# Estimates from a network trained on simulations

compound  theory  remark  zero-frequency dielectric constant
amorphous Sn63P27Se10 oxide  ML-r2SCAN  a learned potential made the glass  10.7
melt-quenched amorphous (SnO2)0.82(ZnO)0.18  ML-r2SCAN  a learned potential made the glass  14.7
melt-quenched amorphous Ge18Te39Se43  ML-r2SCAN  a learned potential made the glass  15.5
amorphous Fe55Al45 oxide  ML-r2SCAN  a learned potential made the glass  11.9